# Predictions of a model fitted to DFT for possibly hypothetical materials (not calculations)

Calculations on the (010) surface plane of orthorhombic Ba4Hf5Ga3AgAu3 [Pmm2, no. 25] with ML-DFT (r2SCAN) yield a surface energy of 0.5 J/m2. With ML-DFT (r2SCAN), we obtain for the (110) surface plane of monoclinic MgSi2 [C2/m, no. 12] a surface energy of 0.7 J/m2. With ML-DFT (r2SCAN), we obtain for the (211) surface of GeIr7 [Fm-3m] a surface energy of 2.5 J/m2. Calculations on the (101) surface plane of monoclinic Sn2IrPd5Ru [Pm, no. 6] with ML-DFT (r2SCAN) yield a surface energy of 1.5 J/m2. With ML-DFT (r2SCAN), we obtain for the (213) surface plane of tetragonal Sc11Ge10 [I4/mmm, no. 139] a surface energy of 1.3 J/m2. Calculations on the (110) surface plane of tetragonal Ti5MoN6 [P4/mmm, no. 123] with ML-DFT (r2SCAN) yield a surface energy of 1.3 J/m2. With ML-DFT (r2SCAN), we obtain for the (02-21) surface plane of rhombohedral ordered BeCd4Te2.5Se2.5 [R3m, no. 160] a surface energy of 0.4 J/m2. Calculations on the (013) surface of Ta2C [Pnnm] with ML-DFT (r2SCAN) yield a surface energy of 3.2 J/m2. With ML-DFT (r2SCAN), we obtain for the (111) surface plane of tetragonal Pd5SnSb [P4/mmm, no. 123] a surface energy of 1.2 J/m2. With ML-DFT (r2SCAN), we obtain for the (110) surface plane of cubic LiMnGaS3 [I-43m, no. 217] a surface energy of 0.6 J/m2. Calculations on the (10-12) surface plane of hexagonal FeCuGa [P6_3/mmc, no. 194] with ML-DFT (r2SCAN) yield a surface energy of 1.5 J/m2. With ML-r2SCAN+rVV10, we obtain for the (11-2) surface plane of monoclinic NaHgInBi2 [P2/m, no. 10] a surface energy of 0.4 J/m2.